Approximate values from a learned model for known or invented materials.

Zn₃CaFr₂F₁₂ [R-3m, #166] by ML-HSE06 hybrid DFT => estimated energy band gap 0.00 eV
WVNaCs₄O₄F₈ [Cm, #8] by ML-HSE06 hybrid DFT => estimated energy band gap 4.89 eV
Mo₃TaSe₂ [C2/m, #12] by ML-HSE06 with spin-orbit coupling => estimated energy band gap 0.00 eV
Ge₁₄H₁₄N₂O [P-1, #2] by ML-HSE06 hybrid DFT => estimated energy band gap 1.89 eV
AuSrK₂BO₃ [P6₃/mmc, #194] by ML-HSE06 hybrid DFT => estimated energy band gap 2.81 eV
Nb₃Sc₃Hf₃Na₆P₁₂N₂ [Pmmn, #59] by ML-HSE06 hybrid DFT => estimated energy band gap 0.00 eV
GaSiTe [R-3m, #166] by ML-HSE06 hybrid DFT => estimated energy band gap 1.19 eV
Zr₃Y₁₈CO₃₈ [P4₃, #78] by ML-HSE06 hybrid DFT => estimated energy band gap 5.04 eV
RhSc₈Y₇Ca₈Se₃₂ [C2/m, #12] by ML-HSEsol => estimated energy band gap 1.95 eV
Rb2LaYTe3O14 [R-3m] by ML-HSE06 hybrid DFT => estimated energy band gap 3.47 eV
Zn₃Au₉Ga [C2/m, #12] by ML-HSE06 hybrid DFT => estimated energy band gap 0.00 eV
Ru₆Th₂Ge₃ [P-62m, #189] by ML-HSE06 hybrid DFT => estimated energy band gap 0.00 eV
Ga₂Al₆Ca₆Te₃P₁₂ [Pca2₁, #29] by ML-HSE06 hybrid DFT => estimated energy band gap 1.07 eV
C₁₄H₈S₄ [Pnnm, #58] by ML-HSE06 hybrid DFT => estimated energy band gap 2.93 eV
V₄Ca₄Na₄RbO₁₆F [I-4, #82] by ML-HSE06 hybrid DFT => estimated energy band gap 5.38 eV
CuWF6 [I4/m] by ML-HSE06 hybrid DFT => estimated energy band gap 1.05 eV